Machine-learning estimates, not calculations

When cubic NdHg(100) grown on tetragonal BaWO4(001) is calculated with surrogate r²SCAN+rVV10 (remark: this method failed a lab check: work of separation), the interfacial work of separation is 1.21 J m-2.